Estimated by a model fitted to DFT

monoclinic HfO2 (space group P21/c), N on O's site next to a vacancy of Hf by ML-estimated HSE06 (remark: shallow levels aren't counted) => E(+3/+1) − E_VBM 1.93 eV